Machine-learning estimates, not calculations

{"formula": "corundum (Al2O3)", "case": "Br-Sn pair (Br(O)–Sn(Al))", "xc": "surrogate HSE06", "remark": "shallow levels aren't counted", "transition level above valence band (0/-2) [eV]": 7.57}
{"formula": "diamond cubic Si", "sg": "Fd-3m", "case": "Te on Si's site next to interstitial vanadium (V, which isn't a vacancy)", "xc": "ML-HSE06", "remark": "shallow levels aren't counted", "transition level above valence band (+2/+1) [eV]": 0.3}
{"formula": "ordered Hf0.5Zr0.5O2", "sg": "Pc", "case": "As-Re pair (As(O)–Re(Hf)), alloy in an ordered configuration", "xc": "ML-estimated HSE06", "remark": "shallow levels aren't counted", "transition level below conduction band (-1/-2) [eV]": 0.98}
{"formula": "monoclinic HfO2", "sg": "P2_1/c", "case": "Be-Hf pair (Be(i)–Hf(i))", "xc": "estimated HSE06", "remark": "shallow levels aren't counted", "transition level above valence band (+2/+1) [eV]": 4.47}
{"formula": "rock-salt MgO", "case": "Al-Zn pair (Al(Mg)–Zn(Mg))", "xc": "surrogate HSE06", "binding energy (positive if they attract) (Al_Mg(+1) + Zn_Mg(0) → Al_Mg–Zn_Mg(+1)) [eV]": 0.07}
{"formula": "ceria (CeO2)", "case": "C-In pair (C(O)–In(Ce))", "xc": "ML-HSE06", "remark": "shallow levels aren't counted", "transition level above valence band (+1/-1) [eV]": 2.66}
{"formula": "zinc-blende GaAs", "case": "O-Fe pair (O(As)–Fe(i))", "xc": "ML-predicted HSE06", "remark": "shallow levels aren't counted", "transition level above valence band (+1/0) [eV]": 0.66}
{"formula": "wurtzite AlN", "case": "Mn-Te pair (Mn(Al)–Te(N))", "xc": "ML-estimated HSE06", "remark": "shallow levels aren't counted", "transition level above valence band (+2/+1) [eV]": 1.01}